Surrogate-model predictions

Within ML-estimated HSE, interstitial Li next to interstitial vanadium (V, which isn't a vacancy) in monoclinic HfO2 (P21/c) (remark: shallow levels aren't counted) is found to have a transition level above valence band (+2/+1) of 3.77 eV. Within estimated HSE, the complex formed by vanadium incorporated on the C sublattice and P incorporated on the Si sublattice in 4H-SiC (remark: shallow levels aren't counted) is found to have a transition level above valence band (+1/0) of 2.02 eV.